compound	space group	method	phonon free energy F_ph(100 K) [meV/atom]
Li2PaSbO6	R-3, no. 148	ML-r²SCAN	64.2
Ba2SmAsO6	R-3, no. 148	ML-r²SCAN	54.3
HfCo2Si2	I4/mmm, no. 139	ML-r²SCAN	49.2
Na3YS3	P2_13, no. 198	ML-r²SCAN	28.5
Hf2Mg7FeGe2O16	P-1, no. 2	ML-r2SCAN+U	70.2
Ba2GdY3Sb2O13	P-1	ML-r²SCAN	57.5
Sr2PdScS6	P2_1/c, no. 14	ML-r²SCAN	30.7
B2OS2	I4_1md, no. 109	ML-r²SCAN	95.7
Ba5Ca10MgZn2Te18	C2/m, no. 12	ML-r2SCAN+rVV10	11.7
B2 RbF	-	ML-r²SCAN	18.1
C12H32N2O9	C2, no. 5	ML-r²SCAN	207.0
LaFe2Si2	I4/mmm, no. 139	ML-r²SCAN	37.1